Machine-learning estimates, not calculations

At the ML-estimated r²SCAN+rVV10 level, Immm Ti3B4(001) on P-31m Ta2N(10-10) shows a work of separation of 3.5 J/m². At the ML-estimated r²SCAN+rVV10 level, Fm-3m YB12(110) on Pnma Ni2Ge(001) shows a work of separation of 4.4 J/m².